## tetragonal Mg2Pd4InSn [I4/mmm, tetragonal]
ML-r2SCAN results
plasma frequency: 6.98 eV